# Neural-network predictions for materials that may not exist (not simulated directly)

Calculations on HgIn(01-12) (R-3m) deposited on aluminum nitride (11-20) (P63mc), coincidence cell 3 with ML-r²SCAN+rVV10 with HSE06 band edges (remark: this method failed a lab check) yield an n-type SBH of 2.6 eV.

Calculations on titanium nitride (100) (Fm-3m) deposited on Ba2NF(10-14) (R-3m) with ML-r²SCAN+rVV10 with HSE06 band edges (remark: this method failed a lab check) yield an n-type SBH of -0.1 eV.

Calculations on tantalum nitride (10-11) (P-6m2) deposited on KLaO2(0001) (R-3m) with ML-r²SCAN+rVV10 with HSE06 band edges (remark: this method failed a lab check) yield an n-type SBH of 4.4 eV.

Calculations on I-4 Zr3Te(100) on 4H SiC(10-10) with ML-r²SCAN+rVV10 with HSE06 band edges (remark: this method failed a lab check) yield an n-type SBH of 1.5 eV.

Calculations on nickel carbide (01-12) (R-3c) deposited on calcium orthogermanate (010) (Pnma) with ML-r²SCAN+rVV10 with HSE06 band edges (remark: this method failed a lab check) yield an n-type SBH of 1.4 eV.

Calculations on Zr5Ge3(10-10) (P63/mcm) deposited on tungsten disulfide (0001) (P63/mmc) with ML-r²SCAN+rVV10 with HSE06 band edges (remark: this method failed a lab check) yield an n-type SBH of 0.6 eV.

With ML-r²SCAN+rVV10 with HSE06 band edges, we obtain for Pm-3m ScAl3(110) on Pnma Sr3SiO(100) (remark: this method failed a lab check) an n-type SBH of 0.6 eV.

With ML-r²SCAN+rVV10 with HSE06 band edges, we obtain for gold(110) (Fm-3m) deposited on gallium antimonide (110) (F-43m) (remark: this method failed a lab check) an n-type SBH of 0.5 eV.

With ML-r²SCAN+rVV10 with HSE06 band edges, we obtain for Pd5B2(100) (C2/c) deposited on cesium lead fluoride (110) (Pm-3m) (remark: this method failed a lab check) an n-type SBH of 1.6 eV.

With ML-r²SCAN+rVV10 with HSE06 band edges, we obtain for NdCd(100) (Pm-3m) deposited on titanium dioxide (100) (P42/mnm) (remark: this method failed a lab check; 4f levels left out) an n-type SBH of 0.4 eV.

With ML-r²SCAN+rVV10 with HSE06 band edges, we obtain for chromium antimonide (10-11) (P63/mmc) deposited on praseodymium oxychloride (001) (P4/nmm) (remark: this method failed a lab check; 4f levels left out) an n-type SBH of 1.5 eV.

Calculations on tantalum nitride (10-10) (P-62m) deposited on tantalum(V) nitride (110) (Cmcm) with ML-r²SCAN+rVV10 with HSE06 band edges (remark: this method failed a lab check) yield an n-type SBH of 0.3 eV.

With ML-r²SCAN+rVV10 with HSE06 band edges, we obtain for iridium oxide (100) (P42/mnm) deposited on Sr2ZnN2(110) (I4/mmm) (remark: this method failed a lab check) an n-type SBH of 0.8 eV.

With ML-r²SCAN+rVV10 with HSE06 band edges, we obtain for I4/mcm Co2B(101) on Cmcm AgCuS(001) (remark: this method failed a lab check) an n-type SBH of 0.7 eV.

With ML-r²SCAN+rVV10 with HSE06 band edges, we obtain for tantalum phosphide (103) (I41md) deposited on potassium arsenide (0001) (P63/mmc) (remark: this method failed a lab check) an n-type SBH of 0.1 eV.

With ML-r²SCAN+rVV10 with HSE06 band edges, we obtain for Co2Al9(001) (P21/c) deposited on niobium pentoxide (001) (C2/c) (remark: this method failed a lab check) an n-type SBH of 0.2 eV.